## K2Mg2Br3Cl3 (C222)
ML-r²SCAN+D4 results
modulus of rigidity (G): 12.5 GPa

## Ni(111)/KBr(110) (rock salt type) interface
ML-r²SCAN+rVV10 results
remark: this method failed a lab check
separation work: 0.56 J/m2

## amorphous SiO2/HfO2 with an oxide layer of 50% Be and 50% Ho
ML-r²SCAN results
remark: a learned potential made the glass; this method failed a lab check; the HfO2 is largely crystalline
change in threshold voltage: -0.183 V

## Y2S3 (R-3m), Y and S on each other's sites, charge: 0
ML-r²SCAN+rVV10 results
total energy change on exchanging the positions of two nearby atoms: 8.67 eV